Learned estimates of DFT results for real and hypothetical materials (not simulated directly).

* Pd1 Sb2 Zn1 (#164): ML-r2SCAN ε_2 at 1.25 eV excluding the intraband (Drude) term 39.3
* Mn3Pd5 (Cmmm): ML-r2SCAN universal elastic anisotropy (A_U) 1.12